Properties predicted by machine learning for materials that may not exist (not simulated directly)

Crystal; Symmetry; Case; Method; Remark; Transition level above valence band (+1/0) [eV]
RbLaMo2O8; Pbcn, No. 60; lanthanum on the molybdenum site (La_Mo); ML-r2SCAN with HSE06 band edges; further charges may be stable; 2.2
ordered Cd0.875Zn0.125Te; F-43m, No. 216; substitutional magnesium on the cadmium site (Mg_Cd); ML-HSE06; further charges may be stable; 0.0
SrAu2O4; I41/a; La on Sr's site; ML-DD-RSH-CAM; further charges may be stable; 3.4
YOF; R-3m; F vacancy; ML-HSE06; further charges may be stable; 5.3